Ba2BiAlO6 [Fm-3m] by ML-r2SCANh -> electronic permittivity 4.76
SnZr$_{6}$GeO$_{16}$ [I$\bar{4}$2m] by ML-DFT-r2SCAN -> electronic permittivity by r2SCAN 4.84
CaMoF6 [R-3] by ML-r2SCAN+U and HSE06 -> electronic permittivity 2.09
MgBe$_{4}$Te$_{5}$ [I4/mmm] by ML-r2SCAN and r2SCAN+rVV10 -> electronic permittivity 7.02
Ba2V2WS9 [P-1] by ML-DFT-HSE06 -> electronic permittivity 6.44
Mg3MnZnO5 [Fdd2] by ML-DFT-HSE06 -> electronic permittivity 3.51
VLa$_{3}$PbO$_{8}$ [Cmcm] by ML-DFT-r2SCAN -> electronic permittivity 4.34
SnBaN$_{2}$ [R$\bar{3}$m] by ML-DFT-r2SCAN -> electronic permittivity 7.91
Fe-langasite Fe$_{3}$Sr$_{3}$SbSi$_{2}$O$_{14}$ by ML-r2SCAN+U and HSE06 -> electronic permittivity 3.33
Ga$_{9}$Si$_{7}$Ag$_{21}$O$_{38}$ [P$\bar{1}$] by ML-DFT-HSE06 -> electronic permittivity 4.05
AlAsO$_{4}$ [P2$_{1}$] by ML-DFT-r2SCAN -> electronic permittivity by r2SCAN 2.33
MgY$_{6}$Si$_{2}$S$_{14}$ [P3] by ML-DFT-HSE06 -> electronic permittivity 6.15
VBiSbO$_{6}$ [C2/c] by ML-DFT-HSE06 -> electronic permittivity 5.25
Nb$_{2}$TaRb$_{3}$B$_{6}$O$_{18}$ [Pc] by ML-DFT-r2SCAN -> electronic permittivity by r2SCAN 3.10
SnC$_{2}$O$_{6}$ [Pa$\bar{3}$] by ML-DFT-HSE06 -> electronic permittivity 2.60
Zn$_{2}$SeS [P$\bar{4}$m2] by ML-DFT-r2SCAN -> electronic permittivity 5.92
Lu$_{4}$Na$_{2}$Ge$_{9}$ON$_{16}$ [Cm] by ML-DFT-r2SCAN -> electronic permittivity by r2SCAN 5.12
Ho$_{2}$Si$_{2}$O$_{7}$ [C2/m] by ML-HSE06, on the structure from r2SCAN -> electronic permittivity in HSE06 2.96
Mg4P6O19 [P-1] by ML-DFT-r2SCAN -> electronic permittivity 2.49
GeS [P4/nmm] by ML-DFT-HSE06 -> electronic permittivity 20.6
Mg$_{2}$Ge$_{2}$Sb$_{3}$P [C2] by ML-r2SCANh -> electronic permittivity 11.1
SnCdNa$_{2}$S$_{4}$ [I$\bar{4}$2m] by ML-DFT-HSE06 -> electronic permittivity 4.44
Ac$_{2}$BaSe$_{4}$ [Pnma] by ML-DFT-r2SCAN -> electronic permittivity 5.80
NiK$_{2}$P$_{2}$S$_{6}$ [P2$_{1}$/c] by ML-DFT-HSE06 -> electronic permittivity 4.23
Zr$_{4}$BaO$_{9}$ [Pmmn] by ML-DFT-r2SCAN -> electronic permittivity 4.44
TaO$_{2}$F [R3] by ML-DFT-r2SCAN -> electronic permittivity by r2SCAN 3.81
AlMnLa$_{2}$S$_{6}$ [P2$_{1}$/c] by ML-DFT-HSE06 -> electronic permittivity 8.4
Fe$_{4}$SrCaO$_{8}$ [P$\bar{3}$1m] by ML-PBEsol+U -> electronic permittivity 4.66
PdCuSbS$_{3}$ [P2$_{1}$2$_{1}$2$_{1}$] by ML-DFT-r2SCAN -> electronic permittivity by r2SCAN 16.7
NaBO$_{2}$ [C2/m] by ML-HSE06, on the structure from r2SCAN -> electronic permittivity in HSE06 2.27
LiAsUS$_{6}$ [P3$_{1}$12] by ML-DFT-r2SCAN -> electronic permittivity by r2SCAN 6.53
GaRbCl$_{4}$ [Pnma] by ML-DFT-HSE06 -> electronic permittivity 2.47